Surrogate-model predictions

a body-centered cubic W(110)/monoclinic Co2Al9(011) junction was studied in ML-predicted r²SCAN+rVV10, where its work of separation equals 4.27 J/m².